{"formula": "Ba1 F2 O7 P2 Sn2", "sg": "Pmmn, orthorhombic", "xc": "ML-DFT-HSE06", "birefringence": 0.065}
{"formula": "Cs3 Mn1 O4", "sg": "Imm2, orthorhombic", "case": "(010) face", "xc": "ML-r2SCAN+U", "predicted electronic band gap of the surface [eV]": 2.07}
{"formula": "Ir2 La1 Sc2", "sg": "P4/nmm, tetragonal", "xc": "ML-DFT-r2SCAN", "universal elastic anisotropy (AU)": 0.71}
{"formula": "Zr8Ta3Al4WN16", "sg": "P3m1", "xc": "ML-DFT-PBEsol", "crystallographic density Dx [g/cm3]": 8.46}
{"formula": "BaTe(100)/Pb2O3(100) junction", "xc": "ML-r2SCAN+rVV10 with HSE06 band edges", "conduction band lineup (BaTe measured from Pb2O3) [eV]": 1.35}
{"formula": "Au6 In1 Sb1", "sg": "P4/mmm, tetragonal", "xc": "ML-DFT-r2SCAN", "ρλ figure of merit along the worst transport axis [×10⁻¹⁶ Ω m²]": 14.7}
{"formula": "ordered Ba0.5Ca1.5Ge", "sg": "Pmc21, orthorhombic", "xc": "ML-DFT-r2SCAN", "max. energy harvesting FoM [GPa]": 0.45}
{"formula": "Ni2 Pd6 Pt1", "sg": "C2/m, monoclinic", "xc": "ML-DFT-r2SCAN", "density of electronic states at εF [per eV per atom]": 0.87}